Machine-learning estimates, not calculations

P4/nmm LaOCl(001) with a R-3m B13C2(01-15) overlayer by ML-predicted r2SCAN+rVV10 (remark: this method failed a lab check: work of separation) -> W_sep 0.65 J/m²
I41/amd Sn(110) with an I4/mmm WSi2(101) overlayer by ML-predicted r2SCAN+rVV10 -> W_sep 2.09 J/m²
orthorhombic perovskite-type LaInO3(010) covered by Al3Sc(111) by ML-predicted r2SCAN+rVV10 (remark: this method failed a lab check: a work of adhesion's change between two substrates) -> W_sep 2.82 J/m²
I4/mmm Pt2Si(101) with a Fd-3m YIr2(111) overlayer by ML-predicted r2SCAN+rVV10 -> W_sep 3.24 J/m²